Estimates, from a fitted model

Columns: ML-estimated bandgap [electron volts]; ML-estimated bulk modulus [GPa]
Mg0.3Fe2.7O4 is 2.0, 183
Ga1.1Sb0.9Se0.15 is 0.70, 58
Cu2YB5O11 is 3.2, 162
La2ZrO5 is 5.0, 129
Zn0.85Cu0.15O is 2.8, 138
Yb0.98B0.02Sb2S4 is 1.1, 37.3
IrYb3O7 is 1.2, 159
In4CrRb15Si3As15 is 1.0, 22.2
CaCdGeSe4 is 2.3, 37.5
Li2O1.5Cl0.5 is 5.9, 42.0
In0.53Ga0.47Bi0.01As0.99 is 0.67, 65
Zn0.7Cd2.3P2 is 0.8, 65
ZnW0.42Mo0.58O4 is 3.5, 98
LaAlSeBr4 is 3.9, 20.8
AgCl0.7I0.3 is 2.6, 35.9
PdFeCsF6 (Pnma) is 2.4, 35.7
Ag2Sn(AsS3)2 is 1.8, 29.5
sodium tetrathiotantalate (Na3TaS4) is 3.1, 23.9
Ho2S0.95Se0.05O2 is 4.4, 127
LiSrPS4 is 3.8, 32.7
Li1.8Na0.2B3PO8 is 7.9, 73
Be0.15Hg0.85Br2 (Ibam) is 3.0, 14.4
SnBeLi2S4 is 3.1, 46.3
HgAgSeI is 2.0, 22.2
SnS3Cl (P21/c) is 2.2, 16.8
SmV2CeO8 is 2.2, 120
Rb2CoCl2Br2 is 3.4, 16.2
Y1.63Fe0.37O3 is 3.0, 155
CeCsSe0.1P2S5.9 is 2.6, 22.6
KBiSeS is 1.1, 39.0
ZnAs0.8Sb1.2O6 is 3.6, 168
SrSn0.25Ir0.75B2O6 is 2.3, 99